Mn3Cu (Pm-3m), (111) surface | an ML model of the study of adsorption in HSE06+D4 (starting from r2SCAN's structures) | HSE06+D4 adsorption energy of oxygen: -1.30 eV
Rh₂₄Pt₂In₇Np₄(110) (P1) | ML-RPBE | ΔE_N (RPBE): -0.36 eV
Al₃RuRe(010) (Cmcm) | ML-RPBE | adsorption energy of CO calculated with the RPBE functional: -1.00 eV
Pd₇Sr₃Si₂(011̄5) (R3̄m) | ML-RPBE | adsorption energy of OH calculated with the RPBE functional: -1.24 eV
MoNbTe₄(021) (Pm) | an ML model of the study of adsorption in HSE06+D4 (starting from r2SCAN's structures) | energy of adsorption of CO from the D4-corrected HSE06 hybrid functional: -1.09 eV
Mn₂Ti₂Ca(101) (I4/mmm) | ML-RPBE | ΔE_H (RPBE): -0.73 eV
AlAu₂Ge(100) (Fm3̄m) | ML-RPBE | ΔE_N (RPBE): 0.73 eV
La₂PbSb₂Te₃(010) (Cmcm) | ML-BEEF-vdW, on RPBE's structures | O adsorption energy (BEEF-vdW): 0.64 eV
GaRh₂Hf₂(011̄5) (R3̄m) | an ML model of the study of adsorption in HSE06+D4 (starting from r2SCAN's structures) | HSE06+D4 adsorption energy of fluorine: -2.37 eV
Pt₂Rh(101) (I4₁/amd) | ML-r²SCAN | ΔE_O* (r2SCAN): 0.70 eV
Zr5Te4 (I4/m), (130) surface | ML-RPBE | ΔE_H (RPBE): -0.55 eV
GaZn₆Al₁₅Ba₉(001) (P1̄) | an ML model of the study of adsorption in HSE06 (starting from r2SCAN's structures) | energy of hydrogen adsorption with the Heyd–Scuseria–Ernzerhof (HSE06) functional: -0.40 eV